Surrogate-model predictions

Formula, Functional, Remark, Work of separation W_sep [J/m^2]
cubic CdSe(111)A covered by PdAs2(111), ML-r2SCAN+rVV10, this method failed a lab check: work of separation, 1.06
cubic ZrO2(110) covered by LaPb3(110), ML-r2SCAN+rVV10, this method failed a lab check: work of separation, 1.51